Machine-learning estimates, not calculations

1. P6422 TaSi2(0001) on P4/mmm TiAl(110): surrogate r2SCAN+rVV10 work of separation (WoS) 4.06 J/m2
2. Cmcm SrSn(010) on P-3m1 ZrSe2(0001): surrogate r2SCAN+rVV10 (remark: this method failed a lab check: work of separation) work of separation (WoS) 1.07 J/m2
3. MgWO$_{4}$(010) with an Al$_{3}$Sc(111) overlayer: surrogate r2SCAN+rVV10 (remark: this method failed a lab check: a work of adhesion's change between two substrates) interfacial cleavage energy 0.73 J/m2
4. Ir(001) on ZrN(001) (rock salt structure): surrogate r2SCAN+rVV10 (remark: this method has passed no lab check, and failed one on pairs that react) interfacial cleavage energy 4.05 J/m2
5. TiSi$_{2}$(021) (Cmcm) grown on tetragonal CsAuCl$_{3}$(001): surrogate r2SCAN+rVV10 (remark: this method failed a lab check: work of separation) work of separation (WoS) 0.31 J/m2
6. cubic Fe(110) grown on tetragonal Cu$_{2}$CdSiTe$_{4}$(001): surrogate r2SCAN+rVV10 (remark: this method failed a lab check: work of separation) work of separation (WoS) 1.83 J/m2
7. 3C-Ag(111) grown on cubic Rb$_{2}$TeCl$_{6}$(100): surrogate r2SCAN+rVV10 (remark: this method failed a lab check: work of separation) work of separation (WoS) 0.27 J/m2
8. hexagonal Ru(0001) grown on cubic V$_{3}$Sn(111): surrogate r2SCAN+rVV10 work of separation (WoS) 5.01 J/m2
9. hexagonal BeO(10-10) grown on orthorhombic Sr$_{2}$Si(001): surrogate r2SCAN+rVV10 work of separation (WoS) 0.91 J/m2
10. tetragonal SrHBr(001) grown on rhombohedral Ge$_{4}$As$_{2}$Te$_{7}$(0001): surrogate r2SCAN+rVV10 work of separation (WoS) 0.2 J/m2
11. cubic VN(100) grown on hexagonal K$_{3}$Sb(10-10): surrogate r2SCAN+rVV10 (remark: this method failed a lab check: work of separation) work of separation (WoS) 0.32 J/m2
12. tetragonal zirconia-type HfO$_{2}$(101) with a CuZn(110) overlayer: surrogate r2SCAN+rVV10 (remark: this method failed a lab check: a work of adhesion's change between two substrates) interfacial cleavage energy 0.73 J/m2
13. R-3m SrCN2(11-20) on I-42d MgGeP2(101): surrogate r2SCAN+rVV10 work of separation (WoS) 1.18 J/m2
14. hexagonal MoC(10-10) grown on tetragonal Cu$_{2}$S(101): surrogate r2SCAN+rVV10 (remark: this method failed a lab check: work of separation) work of separation (WoS) 2.1 J/m2
15. hexagonal TiB$_{2}$(10-12) grown on cubic PbS(100): surrogate r2SCAN+rVV10 (remark: this method failed a lab check: work of separation) work of separation (WoS) 2.52 J/m2
16. P63/mmc Hf(0001) on P63mc CdS(0001)B: surrogate r2SCAN+rVV10 (remark: this method failed a lab check: work of separation) work of separation (WoS) 3.25 J/m2
17. Pm-3m PrCd(110) on Fd-3m ZnAl2O4(100): surrogate r2SCAN+rVV10 (remark: this method failed a lab check: work of separation) work of separation (WoS) 2.75 J/m2
18. cubic GaSb(110) grown on tetragonal MgF$_{2}$(110): surrogate r2SCAN+rVV10 work of separation (WoS) 0.23 J/m2
19. orthorhombic VB(010) grown on trigonal Ta$_{2}$C(10-10): surrogate r2SCAN+rVV10 work of separation (WoS) 5.93 J/m2
20. P63/mmc Mg(0001) on Pmmn Cu3Sn(021): surrogate r2SCAN+rVV10 work of separation (WoS) 1.73 J/m2
21. fcc Cu(100) grown on TiSi$_{2}$(001) (Cmcm): surrogate r2SCAN+rVV10 work of separation (WoS) 2.93 J/m2
22. P-4m2 AlGaAs2(100) [zincblende (110)] on Pnma SrSnO3(001): surrogate r2SCAN+rVV10 work of separation (WoS) 2.03 J/m2
23. P4132 Ta3Al2C(110) on Fm-3m Ac(110): surrogate r2SCAN+rVV10 work of separation (WoS) 2.46 J/m2
24. trigonal Ni$_{2}$In$_{3}$(0001) grown on cubic Ni$_{3}$Ge(111): surrogate r2SCAN+rVV10 work of separation (WoS) 2.45 J/m2
25. P63/m Ba4Ta2O9(0001) on R-3m B6P(0001): surrogate r2SCAN+rVV10 work of separation (WoS) 0.5 J/m2
26. hexagonal Dy(0001) grown on orthorhombic Ta$_{3}$S$_{2}$(010): surrogate r2SCAN+rVV10 work of separation (WoS) 2.11 J/m2
27. rhombohedral GeSb$_{2}$Te$_{4}$(0001) grown on cubic GaSb(111)A: surrogate r2SCAN+rVV10 work of separation (WoS) 0.44 J/m2
28. Fm-3m KF(100) on R-3 YI3(0001): surrogate r2SCAN+rVV10 work of separation (WoS) 0.16 J/m2
29. orthorhombic CdP$_{2}$(100) grown on monoclinic Lu$_{2}$WO$_{6}$(100): surrogate r2SCAN+rVV10 work of separation (WoS) 0.88 J/m2
30. tetragonal NbRu(101) grown on chalcopyrite AgAlTe$_{2}$(110): surrogate r2SCAN+rVV10 (remark: this method failed a lab check: work of separation) work of separation (WoS) 2.09 J/m2
31. pyrochlore Bi$_{2}$Ir$_{2}$O$_{7}$(100) grown on tetragonal MoO$_{2}$(001): surrogate r2SCAN+rVV10 work of separation (WoS) 2.18 J/m2
32. wurtzite-kesterite Ag$_{2}$ZnSiS$_{4}$(010) grown on emplectite BiCuS$_{2}$(001): surrogate r2SCAN+rVV10 work of separation (WoS) 0.75 J/m2